compound  method  remark  electron barrier [eV]
Ti2Pd on InAs(001)  ML-r2SCAN with HSE06 band edges  this method failed a lab check  -0.45
CaSi contact on O-terminated diamond(001)  ML-r2SCAN with HSE06 band edges  this method failed a lab check  3.26
ZrNi$_{3}$ contact on 6H-SiC(000$\bar{1}$)  ML-r2SCAN with HSE06 band edges  this method failed a lab check  1.13
YIr contact on ZnS(110)  ML-r2SCAN with HSE06 band edges  this method failed a lab check  0.99
Hf3Si2 on β-Ga2O3(100)  ML-r2SCAN with HSE06 band edges  this method failed a lab check  0.11
TaPd$_{3}$ contact on ZnTe(001)  ML-r2SCAN with HSE06 band edges  this method failed a lab check  1.34
Pt$_{2}$Ga$_{3}$ contact on InAlAs$_{2}$(110)  ML-r2SCAN with HSE06 band edges  this method failed a lab check  0.63
Y2Au on F-terminated diamond(001)  ML-r2SCAN with HSE06 band edges  this method failed a lab check  0.34